Surrogate-model predictions

## rhombohedral perovskite LaAlO3, magnesium atom occupying an aluminum lattice site paired with an iron interstitial
surrogate HSE06 results
complex binding energy for Mg_Al⁻ + Fe_i⁴⁺ ⇌ (Mg_Al–Fe_i)³⁺ (energy released on pairing): 1.09 eV

## zincblende BN, Ru_i migration, q=+2
estimated r2SCAN results
migration barrier: 2.83 eV

## diamond (C), platinum on a lattice site paired with a beryllium interstitial
ML-HSE06 results
complex binding energy for Pt_C⁻ + Be_i⁰ ⇌ (Pt_C–Be_i)⁻ (energy released on pairing): 2.84 eV

## 4H-SiC in P63mc, vacancy of Si next to interstitial Li
ML-estimated HSE06 results
remark: shallow levels aren't counted
(2−/−) defect level above the top of the valence band: 2.04 eV

## α-Al2O3, boron atom occupying an aluminum lattice site paired with a magnesium atom occupying an aluminum lattice site
ML-predicted HSE06 results
complex binding energy for B_Al²⁺ + Mg_Al⁰ ⇌ (B_Al–Mg_Al)²⁺ (energy released on pairing): 0.72 eV

## alpha-quartz SiO2, carbon atom occupying an oxygen lattice site paired with a scandium atom occupying a silicon lattice site
surrogate HSE06 results
complex binding energy for C_O²⁺ + Sc_Si⁺ ⇌ (C_O–Sc_Si)³⁺ (energy released on pairing): 5.68 eV

## diamond-cubic Ge in Fd-3m, no. 227, sodium interstitial paired with a vanadium interstitial
estimated HSE06 results
complex binding energy for neutral pair from neutral constituents (energy released on pairing): 0.47 eV

## zinc-blende InP in F-43m, N on P's site next to a vacancy of In
surrogate HSE06 results
complex binding energy for N_P⁰ + V_In⁰ ⇌ (N_P–V_In)⁰ (energy released on pairing): 0.16 eV